Rough figures, taken from calculations and perturbed at random.

Property: work of separation; system: tetragonal TiH2(101) deposited on hexagonal NbN(10-11); approximate r2SCAN+rVV10 value: about 2.71 J/m2.
This section concerns I4/mmm In(101) on I-42d ZnSnAs2(101) (remark: this method failed a lab check: work of separation), whose work of separation in approximate r2SCAN+rVV10 is 0.64 J/m2.
Turning to orthorhombic Ti2Se(100) deposited on HfO2(100) (Pca2_1) (remark: this method failed a lab check: work of separation), the approximate r2SCAN+rVV10 work of separation amounts to about 1.57 J/m2.
[approximate r2SCAN+rVV10] The work of separation for Pm-3m HfRu(100) on Cmcm HfSi2(010) is about 5.35 J/m2.
Approximate r2SCAN+rVV10 work of separation for R-3c IrF3(10-11) on Pmc21 AlGaN2(010) [wurtzite (10-10)]: 2.1 J/m2.
With approximate r2SCAN+rVV10, the work of separation for In(101) on Ni2B(101) (CuAl2 structure) (remark: this method failed its lab check) is 2.6 J/m2.
According to approximate r2SCAN+rVV10, the work of separation for orthorhombic Ba2ZnSb2(010) deposited on hexagonal CdSe(11-20) equals about 0.60 J/m2.
Note on cubic Fe(111) deposited on trigonal HfTe2(0001): work of separation with approximate r2SCAN+rVV10 is about 2.36 J/m2.
Approximate r2SCAN+rVV10 work of separation for cubic SrTiO3(100) deposited on trigonal La2O3(0001): about 1.67 J/m2.
Checked the approximate r2SCAN+rVV10 work of separation for Al(001) on YB6(111) (calcium hexaboride structure) and got about 1.58 J/m2.
Within approximate r2SCAN+rVV10, the work of separation for Pm-3m PdCu3(100) on Fd-3m Bi2Ru2O7(100) comes to about 1.68 J/m2.
The approximate r2SCAN+rVV10 work of separation for Cu(111) on BaO(001) (rock salt structure) (remark: this method failed a lab check: a work of adhesion's change between two substrates) is 0.62 J/m2.
For a system consisting of orthorhombic Bi2TeO6(010) deposited on tetragonal Ga2AsP(001) [zincblende (100)], the approximate r2SCAN+rVV10 work of separation is 1.7 J/m2.
Using approximate r2SCAN+rVV10, we find that the work of separation for monoclinic TaSb2(10-1) deposited on orthorhombic RuAs2(010) (remark: this method failed a lab check: work of separation) is about 1.06 J/m2.
The table lists the approximate r2SCAN+rVV10 work of separation for orthorhombic BaPdS2(110) deposited on monoclinic Ga2O3(100) as about 0.4 J/m2.
